| formula | space group | case | method | remark | result |
|---|---|---|---|---|---|
| Si2Ag2Te2Se2S3 | No. 36 | - | ML-r²SCAN+rVV10 | - | average lattice thermal conductivity κL at room temperature without isotope scattering (Boltzmann transport equation, r2SCAN) 0.5 W m-1 K-1 |
| Al3Sc(111) on In2O3(0001) (corundum structure) | - | - | ML-r²SCAN+rVV10 with HSE06 band edges | - | ΦBn -0.7 eV |
| Sn6Rh7Zr4 | No. 229 | (310) facet | ML-RPBE | - | *OH adsorption energy ΔE from RPBE -1.4 eV |
| a-In2O3-Ga2O3-ZnO (38.1 mol% Ga2O3 and 23 mol% ZnO, balance In2O3) | - | - | ML-r2SCAN | a learned potential made the glass | static dielectric constant 14 |
| Mn2DyLaSi2As2 | No. 2 | - | ML-r2SCAN | - | E_f -0.9 eV/atom |
| AgW on amorphous SiO2 | - | - | ML-r2SCAN | a learned potential made the glass | rigid work of separation 0.4 J/m² |
| YCuWO6 | C2/m | - | ML-HSE06 | - | ε∞ 5.3 |
| Be2ZnSe3 | No. 119 | temperature: 300 | ML-r²SCAN+rVV10 | - | average lattice thermal conductivity κL at room temperature without isotope scattering (Boltzmann transport equation, r2SCAN) 28 W m-1 K-1 |
| C14Mg18O12S2Sr | P6222 | - | ML-r²SCAN+rVV10 | - | bulk elastic modulus 134 GPa |
| a-Se70Si21In9 | - | - | ML-r²SCAN with HSE06's shift | a learned potential made the glass; this method failed a lab check | estimated band gap energy by the Tauc method 2.0 eV |
| IrMnTlI6 | No. 149 | - | ML-r²SCAN+U+rVV10 | - | electron effective mass 1.5 m0 |
| a-SiO2–B2O3–CaO–P2O5 (71.7 mol% SiO2, 10.4 mol% B2O3, 12.7 mol% CaO, 5.2 mol% P2O5) | - | - | ML-r²SCAN with HSE06's shift | a learned potential made the glass; this method failed a lab check | estimated band gap energy by the Tauc method 7.3 eV |
| crystalline Ti3Mo on amorphous HfO2 | - | - | ML-r2SCAN | a learned potential made the glass | rigid work of separation 4.0 J/m² |
| monolayer SnS on Cu(111) | - | - | ML-r²SCAN+rVV10 | - | unrelaxed W_sep 1.0 J/m² |
| V4ScYC2 | No. 216 | neutral yttrium vacancy (Vac_Y), under yttrium-rich conditions | ML-r2SCAN | - | E_f 2.2 eV |
| germanium | No. 63 | hydrogen in an interstitial position (H_i) | an ML model of the study of a defect (r²SCAN, against HSE06's band edges) | further charges may be stable | energy of formation of the defect with the Fermi energy at the gap centre, in the growth limit that favours it 1.9 eV |